Estimates for ideal, clean interfaces

surrogate r2SCAN+rVV10 gives P-3m1 NiTe2(0001) on C2/c LaNbO4(110) (remark: this method failed a lab check: work of separation) a work of separation of 0.43 J/m².
surrogate r2SCAN+rVV10 predicts that Pm-3m Mg3NF3(100) on F-43m TaRuSb(110) has a work of separation of 1.12 J/m².
surrogate r2SCAN+rVV10 predicts that P4/mmm Ba2Nb5O9(001) on P4/nmm PrOCl(001) (remark: this method failed a lab check: work of separation) has a work of separation of 0.76 J/m².
surrogate r2SCAN+rVV10 gives tetragonal HfO$_{2}$(001) covered by rhombohedral InF$_{3}$(10-14) a work of separation of 1.89 J/m².